Crystal	Symmetry	Functional	Bulk over shear modulus
orthorhombic Ti₆Pd₅Sn	Cmmm, #65	ML-r²SCAN	2.67